# Estimates from a network trained on simulations (not first-principles results)

Calculations on a-Si₀.₈B₀.₂OxNy (N/(N+O) = 0.06) with ML-DFT (r2SCAN) (remark: a learned potential made the glass) yield a static dielectric constant of 3.85.

Calculations on amorphous Sn48Mg23In22W7 oxide with ML-DFT (r2SCAN) (remark: a learned potential made the glass) yield a static dielectric constant of 14.7.